Estimates for ideal, clean interfaces

Crystal, Theory, Remark, Work of separation [J/m²]
niobium nitride (10-10) [P-6m2]/yttrium disilicide (11-20) [P6/mmm], surrogate r2SCAN+rVV10, -, 1.59
nickel antimonide (0001) [P63/mmc]/copper(II) sulfide (0001) [P63/mmc], surrogate r2SCAN+rVV10, -, 3.02
Pd2B(101) [Pnnm]/TmMg(110) [Pm-3m], surrogate r2SCAN+rVV10, -, 3.65
calcium dialuminate (100) [C2/c]/aluminum arsenide (100) [F-43m], surrogate r2SCAN+rVV10, -, 1.33
Rh(001) on Al-ended Nb2AlC(0001) (211 MAX structure), surrogate r2SCAN+rVV10, "this method has passed no lab check, and failed one on pairs that react", 5.77
P4/nmm LaOF(100) on Pnma CaZrO3(100), surrogate r2SCAN+rVV10, -, 1.45
strontium sulfide (100) [Fm-3m]/nickel chloride (0001) [R-3m], surrogate r2SCAN+rVV10, -, 0.31
vanadium diboride (10-12) [P6/mmm]/LiRhO2(10-14) [R-3m], surrogate r2SCAN+rVV10, this method failed a lab check: work of separation, 4.14
aluminum carbide (0001) [R-3m]/barium indate (100) [Ima2], surrogate r2SCAN+rVV10, -, 1.45
titanium digermanide (010) [Fddd]/Cu2SnTe3(101) [Imm2], surrogate r2SCAN+rVV10, -, 1.04
titanium trialuminide (101) [I4/mmm]/LaZn(111) [Pm-3m], surrogate r2SCAN+rVV10, -, 2.75
praseodymium dihydride (111) [Fm-3m]/zinc selenide (110) [F-43m], surrogate r2SCAN+rVV10, this method failed a lab check: work of separation, 0.99
Cmce Ba2PdF6(100) on Pa-3 PtAs2(100), surrogate r2SCAN+rVV10, -, 0.83
tantalum dioxide (110) [P42/mnm]/LaRh(010) [Cmcm], surrogate r2SCAN+rVV10, -, 2.06
FeAl3Si2(100) [Pbcn]/lanthanum oxytelluride (103) [I4/mmm], surrogate r2SCAN+rVV10, this method failed a lab check: work of separation, 1.09
sodium lutetium sulfide (10-14) [R-3m]/palladium disulfide (001) [Pbca], surrogate r2SCAN+rVV10, -, 0.56
nickel disilicide (111) [Fm-3m]/palladium diantimonide (100) [Pa-3], surrogate r2SCAN+rVV10, -, 1.34
Fm-3m TiN(100) on P-4m2 InGaAs2(100) [zincblende (110)], surrogate r2SCAN+rVV10, this method failed a lab check: work of separation, 0.8
Nb3Pt(100) [Pm-3n]/lanthanum oxyorthosilicate (100) [P21/c], surrogate r2SCAN+rVV10, this method failed a lab check: work of separation, 2.02
copper indium oxide (01-12) [R-3m]/TaRuSb(110) [F-43m], surrogate r2SCAN+rVV10, -, 2.2
Pd3B(110) [Pnma]/nickel monoboride (010) [Cmcm], surrogate r2SCAN+rVV10, -, 3.4
copper(111)/rock salt-structured barium oxide (110), surrogate r2SCAN+rVV10, this method failed a lab check: a work of adhesion's change between two substrates, 1.07
tungsten(110)/B-terminated aluminium diboride-structured vanadium diboride (0001), surrogate r2SCAN+rVV10, "this method has passed no lab check, and failed one on pairs that react", 5.56
hafnium(10-11) [P63/mmc]/niobium ditelluride (10-1) [C2/m], surrogate r2SCAN+rVV10, -, 2.22